Surrogate-model predictions for materials that may not exist (not first-principles results):

We ran ML-r2SCAN on Sr₂GaAl₂ in C2/m and found that its electrical resistivity times electron mean free path (ρ·λ) for transport along the best axis is 20 ×10⁻¹⁶ Ω m².